Machine-learning estimates, not calculations

{"compound": "polar orthorhombic HfO2", "space_group": "Pca21", "system": "first-neighbour pair formed by the Fe interstitial and an interstitial Li atom", "method": "surrogate HSE06", "remark": "shallow levels aren't counted", "+2/+1 ionization level above the VBM [eV]": 3.38}